Properties predicted by machine learning

* Mg4IrPdSi2 (space group #187): ML-r2SCAN meta-GGA plasma frequency 4.83 eV